Surrogate-model predictions for possibly hypothetical materials

Compound & Space group & Method & Calculated density [g/cm3] \\
\hline
La$_{3}$Ir$_{2}$Si$_{3}$ & Cmcm, no. 63 & ML-DFT-r2SCAN & 8.30 \\
Sr3Ca2Ge2N6 & C2/c & ML-DFT-r2SCAN & 4.48 \\
Mg$_{2}$Nb$_{2}$In$_{3}$Cu$_{3}$Pt$_{30}$ & P1, no. 1 & ML-DFT-r2SCAN & 17.9 \\
Sr$_{2}$Pt$_{3}$Ge$_{4}$Si & P$\bar{4}$m2, no. 115 & ML-DFT-r2SCAN & 9.2 \\